La₄AsP₂Se [Cm] / ML-r2SCAN / shear modulus of elasticity: 43.2 GPa
Fe₆P₅ [Ibam] / ML-r2SCAN / shear modulus of elasticity: 91 GPa
LiZn₃Cu₂Ni₁₂O₁₇ [C2/m] / ML-HSE06 / estimated band gap E_g: 2.06 eV
LiFe₂Pt₉ [P4/mmm] / ML-r2SCAN / formation energy from the elements: -0.34 eV atom⁻¹
Te₃SeO₈(001) contacted by ScGe₂(010) / ML-r²SCAN+rVV10 with HSE06 band edges (remark: this method failed a lab check) / electron Schottky barrier: 0.93 eV
Ca₃Al₃NbSi₂O₁₄ [P321], Mg incorporated on the Al sublattice / ML-r²SCAN with HSE06 band edges (remark: further charges may be stable) / E(0/−) - E_VBM: 1.60 eV
LiCrP₂S₆(0001) [P3̄1c] / ML-r²SCAN+rVV10 / IP: 6.53 eV
C₂H₈Cl₆AgNSn [P2₁/c] / ML-r²SCAN+rVV10 / formation energy from the elements: -0.65 eV atom⁻¹
Pt₂Ge(101̄0) on Ta₂C(011̄1), coincidence cell 3 / ML-r²SCAN+rVV10 (remark: this method failed a lab check) / interface separation energy: 3.92 J m-2
ordered Al₀.₈₇₅In₀.₁₂₅As₀.₅P₀.₅ [Pmc2₁] / ML-r2SCAN / B_0: 81 GPa
Hf₃NiSi₃(201̄) [C2/m] / ML-r2SCAN / WF: 3.84 eV
MgAl₂O₄(110) on AlInP₂(112) [zincblende (110)], coincidence cell 2 / ML-r²SCAN+rVV10 with HSE06 band edges / valence band offset ΔE_v (positive if lower in AlInP₂): -3.36 eV